{"formula": "Sn₂ZnZrS₅", "sg": "Cmc2₁", "xc": "ML-r2SCAN", "dE_g/dP [meV/GPa]": -120}
{"formula": "InAlAs (In fraction 0.125)–Hg₀.₁₂₅Zn₀.₅₆₂₅Cd₀.₁₈₇₅Mg₀.₁₂₅Se heterointerface on a (001) GaAs substrate", "xc": "ML-HSE06 + SOC", "predicted energy gap of Hg₀.₁₂₅Zn₀.₅₆₂₅Cd₀.₁₈₇₅Mg₀.₁₂₅Se [eV]": 1.7}